Estimates, from a fitted model

# ML-estimated specific electrical resistance [μΩ·cm]; ML-estimated coefficient of thermal conductivity [W/(cm K)]; ML-estimated bulk modulus B [gigapascals]
Ga2Ti | 31.4 0.274 108
NdMn4Ge2Cu | 227 0.0460 86
AgInTb | 49.7 0.163 77
CuMoP | 96 0.080 180
Sn4IrEuGe2 | 154 0.060 73
YAs2 | 153 0.053 76
NiGdAsO | 860 0.0404 91
CuO4V2 (Fd-3m) | 491 0.0356 182
Co5Lu3B2 | 48.4 0.101 161
Fe4Ge3Ta2C2 | 125 0.064 199
NiBa2P2 | 94 0.050 47.0
ZrSiAs | 57 0.201 127
V4Fe3Rh (P4/mmm) | 98 0.134 196
PtMnTb | 105 0.084 106
Gd0.9306La0.0094Fe4Sb12.07 | 196 0.0173 91
LuSb2Pt (P4/nmm) | 68 0.122 101
La2Ca3Ge5 | 83 0.076 57
TbCrGe | 237 0.0409 85
CoGe3 | 55 0.159 118
ZrMoGa | 82 0.136 152
Mg0.98In0.02 | 7.1 1.03 35.2
DyNi2B2C0.3N0.7 (I4/mmm) | 45.9 0.217 197
LaAl3O | 26.2 0.315 91
Ba3Li5N | 77 0.066 12.3